Estimates, from a fitted model

Each compound, then its ML-estimated photoemission threshold [electron volts]
CrSb6H14C4Cl2O2 is 5.79
IO is 7.14
K3TbH6 is 4.24
GeS0.96Te0.04 is 5.43
HfTeO is 5.38
VSb3O6 is 5.63
AsCoS3 is 6.06
BaBe0.15Cu0.85SeF is 4.15
Ru2PbI8 is 5.87
K1.94Rb0.06NaSb is 2.57
AgIn7Te2Se9 is 5.91
CuF5Rb3 is 5.67
Ba2NF is 2.81
CuAsS2 is 5.40
Sn0.89Ca0.11S (Fm-3m) is 4.77
MnCuSeF is 5.04
NdCs6I6Br3 is 5.93
RbBa2H5 is 4.11
CH6NSnF3 is 7.38
CaIn2N6Si2Sr is 4.90
RhI0.3Br2.7 is 6.36
In2Cs3Br9 is 6.99
K2P4Zn5 is 3.41
GeH2 (germanium dihydride) (C2/m) is 6.66
Cs3N is 2.52
Pt2CN3 is 6.41
MgK2I4 is 6.24
CdH2SC2N3Cl is 7.42
LiNNi is 4.65
Mg5Na2As4 (Cmcm) is 4.14
HgK2TeI8 is 6.25
SmZn2SI5 is 6.54